| Formula | Space group | System | Method | Result |
|---|---|---|---|---|
| barium molybdate | P2/c, no. 13 | (010) surface | ML-r2SCAN+U+rVV10 | ionization potential (IP) 6.9 eV |
| GaV3O9 | C2/m, no. 12 | - | ML-r2SCAN | electron band mass 2.6 m_e |
| K3Er4SbSe2O13 | P-1, no. 2 | - | ML-r2SCAN+rVV10, quasi-harmonic to first order | direction-averaged linear expansion coefficient α_L(300 K) computed with the r2SCAN functional 10 ppm/K |
| Al2Te3Au6O9 | C2/c, no. 15 | (310) surface, from the bulk band edges | ML-r2SCAN | ionization potential (IP) 5.7 eV |
| Mg2Zn2N2FBr | Pbca | (101) surface | ML-r2SCAN+rVV10 | E_surf 0.9 J m-2 |
| CaCoGd4 | P-6m2, no. 187 | (11-20) surface | ML-PBEsol | workfunction 2.9 eV |
| hexagonal CdS(0001)A/rhombohedral Ba2NF(0001) interface | - | - | ML-r2SCAN+rVV10 with HSE06 band edges | E_v(CdS) - E_v(Ba2NF) -1.8 eV |
| titanium trialuminide | Pm-3m, no. 221 | (111) surface | an ML model of the study of adsorption in HSE06+D4 (starting from r2SCAN's structures) | ΔE_ads of O (HSE06-D4) -1.5 eV |